props['CMnTi2']['ML-estimated shear modulus'] = '77 GPa'

props['InLuMg']['ML-estimated enthalpy of formation'] = '-0.44 eV/atom'